## cubic Nb3Sn (111) grown on monoclinic Co2Al9 (001)
ML-r²SCAN+rVV10 results
remark: this method failed a lab check
work per unit area to separate the interface into two free surfaces: 4.00 J/m²